crystal & space group & theory & density [g/cm³] \\
\hline
hexagonal FeZnMo3O8 (iron zinc molybdenum oxide) & No. 186 & ML-r2SCAN & 6.10 \\
Ca2Au7Al & P4/mmm & ML-r2SCAN & 11.9 \\
BaIr4In2Ge4 & Pbcn & ML-r2SCAN & 11.3 \\
monoclinic Pt2GeSiY2 & No. 4 & ML-HSEsol & 9.6 \\
hexagonal KNiV3O9 (potassium nickel vanadium oxide) & No. 188 & ML-r2SCAN & 3.15 \\
orthorhombic Ti2Ba4SiGeN8 & No. 29 & ML-r2SCAN & 5.41 \\
hexagonal La3GaN2 (lanthanum gallium nitride) & No. 194 & ML-LDA & 6.95 \\
orthorhombic intermetallic Ca6Ni5Pt & No. 65 & ML-r2SCAN & 4.93 \\
Ba2TaVS6 & C2/m & ML-r2SCAN & 5.06 \\
tetragonal Au2PdAg6Ga3Mg6 & No. 127 & ML-r2SCAN & 7.93 \\
orthorhombic La2WN4 (lanthanum tungsten nitride) & No. 62 & ML-r2SCAN & 7.40 \\
rhombohedral HgSn9Se18 (mercury tin selenide) & No. 160 & ML-r²SCAN+rVV10 & 5.94 \\
tetragonal Ba8Sb4H2O & No. 139 & ML-r²SCAN+rVV10 & 5.21 \\
orthorhombic intermetallic Ca4Co & No. 60 & ML-r²SCAN+rVV10 & 2.13 \\
hexagonal Hf3BiPo2 & No. 189 & ML-r²SCAN+rVV10 & 12.2 \\
monoclinic La8Ni7O19 (lanthanum nickel oxide) & No. 15 & ML-r2SCAN & 6.98 \\